We used a machine-learned model to estimate what the named method would give for every value below; these are not calculations or measurements. Some random noise has been added.

With the ML-predicted r²SCAN functional, the interfacial work of separation for the W(110)-on-baddeleyite-structured HfO2(001) interface carrying 8.2e14 N atoms per square centimetre (remark: not checked against measurements) works out to 1.4 J/m2.
Based on ML-predicted r²SCAN, the separation energy per unit area (after relaxation, impurity kept on the side that minimizes the energy) for the Ag(001)/TaSi2(0001) interface after the addition of 5.1 atoms of S per square nanometre (remark: not checked against measurements) is estimated at 0.67 J/m2.
The relaxed work of separation obtained with ML-predicted r2SCAN+rVV10 for Sn(100) on Ta2O5(100) with 1.2e15 C atoms per square centimetre trapped beneath the film (remark: this method failed a lab check: a work of adhesion's change between two substrates) is about 0.5 J/m2.
The table lists the ML-predicted r²SCAN film-substrate work of separation (including relaxation, with the impurity remaining on the surface where it is more stable) for Ti(0001) on CaF2(111) with 5.6 S atoms per square nanometre trapped beneath the film (remark: not checked against measurements) as 0.6 J/m2.
With ML-predicted r²SCAN, the separation energy per unit area (after relaxation, impurity kept on the side that minimizes the energy) for the Sn(100)/Hf-terminated SrHfO3(101) interface with C impurities at 4.5e14 cm⁻² (remark: not checked against measurements) is about 0.7 J/m2.
The relaxed adhesion energy (work per area to split the interface, minimized over which surface keeps the impurity) for the Ru(0001)/β-silicon nitride-structured Si3N4(10-10) boundary decorated with 4.5e14 atoms/cm² of C (remark: this method failed its lab check), according to ML-predicted r2SCAN+rVV10, is about 2.71 J/m2.
The ML-predicted r²SCAN number for the relaxed work of separation (cost per unit area of detaching the film, with the impurity on the more favourable face) of the Os(0001)/β-gallia-structured Ga2O3(100) boundary decorated with C at 0.62 monolayer coverage (remark: not checked against measurements) is 0.3 J/m2.
This section concerns the Co(0001)/Y2SiO5(-111) interface with C at 0.56 monolayer coverage (remark: not checked against measurements), whose relaxed separation work (lower of the values for leaving the impurity on the film or on the substrate) in ML-predicted r²SCAN is 0.74 J/m2.
The relaxed separation work (lower of the values for leaving the impurity on the film or on the substrate) obtained with ML-predicted r²SCAN for the Os(0001)/B-terminated ScB2(0001) junction incorporating 11.7 atoms/nm² of F (remark: not checked against measurements) is 0.4 J/m2.
This section concerns Pb(111) on Hf-terminated HfB2(0001) with 1.14 ML of N where the two meet (remark: not checked against measurements), whose relaxed work of separation (cost per unit area of detaching the film, with the impurity on the more favourable face) in ML-predicted r²SCAN is about 1.12 J/m2.
Within the ML-predicted r²SCAN approximation, the relaxed work of separation (cost per unit area of detaching the film, with the impurity on the more favourable face) for Y2O3(110) covered first with 6.3e14 H atoms per square centimetre and then with Cr(110) (remark: not checked against measurements) takes the value 1.0 J/m2.
The relaxed separation energy per unit area for the Al(111)/HfSi2(101) interface after the addition of 2/3 ML of F (remark: not checked against measurements), according to ML-predicted r²SCAN, is about 1.03 J/m2.
With ML-predicted r2SCAN+rVV10, the impurity-modified work of separation for the Al(111)/ε-TaN-structured TaN(11-20) boundary decorated with Mn impurities at 1.0e15 cm⁻² (remark: this method has passed no lab check, and failed one on pairs that react) is 2.72 J/m2.
This section concerns Ni(001) on CaF2(111) with B at a coverage of 0.33 ML between them (remark: not checked against measurements), whose relaxed separation work (lower of the values for leaving the impurity on the film or on the substrate) in ML-predicted r²SCAN is 0.4 J/m2.
Within ML-predicted r²SCAN, the impurity-modified work of separation for Sn(100) on Ti-terminated Ti5Si3(0001) with 2.8 atoms/nm² of F trapped beneath the film (remark: not checked against measurements) comes to 1.3 J/m2.
The relaxed work of separation obtained with ML-predicted r²SCAN for the Co(0001)/VB(111) boundary decorated with F at 7.2 atoms per nm² (remark: not checked against measurements) is about 1.4 J/m2.
For the work of separation (relaxed, with the impurity staying on whichever surface gives the lower energy) for Zn(0001) deposited over a sheet density of 1.1e15 Si atoms per cm² on YF3(010) (remark: this method failed a lab check: a work of adhesion's change between two substrates), the ML-predicted r2SCAN+rVV10 value is 0.3 J/m2.
